Estimates, from a fitted model

Columns: ML-estimated lattice constant a [ångströms]; ML-estimated Young modulus [GPa]; ML-estimated bulk modulus B [GPa]; ML-estimated average volume per atom [Å³]; ML-estimated Debye temperature θ_D [K]
ScBr2 (P6_3/mmc) is 3.865, 31.6, 20.3, 27.5, 184
GaFe2 (Fd-3m) is 5.312, 166, 142, 12.51, 397
Eu6Co (I4/mcm) is 9.97, 22.7, 16.3, 39.4, 126
SmP2Rh2 (I4/mmm) is 3.991, 208, 157, 15.85, 361
VAs2O9F4 (P4/ncc) is 9.01, 26.9, 17.0, 14.54, 246
NbSi3Mo (P6_3/mmc) is 3.745, 347, 197, 14.29, 620
Mn0.24Mg0.76TiO3 (R-3) is 5.955, 212, 171, 10.66, 637
ErTiAl11 (I4/mmm) is 10.67, 135, 89, 17.41, 459
PrC2O2 (P4/mbm) is 6.078, 88, 86, 13.59, 362
BaAgSF (P4/nmm) is 4.229, 71, 56, 21.0, 254
DySc (Pm-3m) is 3.466, 67, 47.1, 28.0, 222
Hf0.09Ta0.91C0.94 (Fm-3m) is 4.769, 506, 337, 11.20, 587
Cr4Sn0.38Si2.62O12 (I-43d) is 9.37, 227, 152, 10.62, 659
LuZn2As2 (P-3m1) is 4.102, 106, 70, 20.6, 279
BaSn2.89In0.11 (P63/mmc) is 8.73, 44.0, 33.7, 31.6, 187
Ba0.198Pd0.08Pt0.792Se2 (P-3m1) is 5.906, 55, 47.6, 22.7, 191